# ML estimates for possibly hypothetical materials (not first-principles results)

We ran ML-r2SCAN+rVV10 on Zr–Al–Y–O glass (23.6 at.% Zr, 7.4 at.% Al, 4.2 at.% Y and 64.7 at.% O) (remark: a learned potential made the glass) and found that its mass per unit volume is 5.09 g/cc.
When amorphous In62Zn27Ge11 oxide is calculated with ML-r2SCAN+rVV10 (remark: a learned potential made the glass), the mass per unit volume is 6.35 g/cc.
We ran ML-r2SCAN+rVV10 on Mg–B–O–N glass (26.6 at.% Mg, 23.6 at.% B, 25.4 at.% O and 24.4 at.% N) (remark: a learned potential made the glass) and found that its mass per unit volume is 2.57 g/cc.
When In–Ta–Al–Zn–O glass (14.1 at.% In, 9.7 at.% Ta, 8.2 at.% Al, 5.2 at.% Zn and 62.8 at.% O) is calculated with ML-r2SCAN+rVV10 (remark: a learned potential made the glass), the mass per unit volume is 6.55 g/cc.
We ran ML-r2SCAN+rVV10 on Hf–P–B–O glass (25.9 at.% Hf, 4 at.% P, 3.3 at.% B and 66.8 at.% O) (remark: a learned potential made the glass) and found that its mass per unit volume is 7.87 g/cc.
When LaGaSe glass (atomic ratio La:Ga:Se = 70:19:11) is calculated with ML-r2SCAN+rVV10 (remark: a learned potential made the glass), the mass per unit volume is 6.13 g/cc.
When SbTeS glass (atomic ratio Sb:Te:S = 13:12:75) is calculated with ML-r2SCAN+rVV10 (remark: a learned potential made the glass), the mass per unit volume is 3.26 g/cc.
When amorphous Ge26Si35Se15Te24 is calculated with ML-r2SCAN+rVV10 (remark: a learned potential made the glass), the mass per unit volume is 4.30 g/cc.
We ran ML-r2SCAN+rVV10 on Si–Al–B–O–N glass (27.3 at.% Si, 9.9 at.% Al, 4.1 at.% B, 24.6 at.% O and 34 at.% N) (remark: a learned potential made the glass) and found that its mass per unit volume is 2.82 g/cc.
We ran ML-r2SCAN meta-GGA on glassy ZnCoZrP (atomic ratio Zn:Co:Zr:P = 47:18:8:27) (remark: a learned potential made the glass) and found that its mass per unit volume is 6.45 g/cc.
We ran ML-r2SCAN+rVV10 on Al–Zn–Ba–O glass (29.8 at.% Al, 7.7 at.% Zn, 5.1 at.% Ba and 57.4 at.% O) (remark: a learned potential made the glass) and found that its mass per unit volume is 3.79 g/cc.
We ran ML-r2SCAN+rVV10 on SeS glass (atomic ratio Se:S = 17:83) (remark: a learned potential made the glass) and found that its mass per unit volume is 2.40 g/cc.
When La–B–Li–Ge–O glass (19.4 at.% La, 12 at.% B, 5.4 at.% Li, 4.5 at.% Ge and 58.8 at.% O) is calculated with ML-r2SCAN+rVV10 (remark: a learned potential made the glass), the mass per unit volume is 5.01 g/cc.
When Hf–La–Al–O glass (19.8 at.% Hf, 9.7 at.% La, 6.5 at.% Al and 64 at.% O) is calculated with ML-r2SCAN+rVV10 (remark: a learned potential made the glass), the mass per unit volume is 7.58 g/cc.
We ran ML-r2SCAN+rVV10 on amorphous Al70B25Mo5 oxide (remark: a learned potential made the glass) and found that its mass per unit volume is 3.11 g/cc.
We ran ML-r2SCAN+rVV10 on Si–Al–Zn–O–N glass (18 at.% Si, 13.4 at.% Al, 10.5 at.% Zn, 40.6 at.% O and 17.4 at.% N) (remark: a learned potential made the glass) and found that its mass per unit volume is 3.34 g/cc.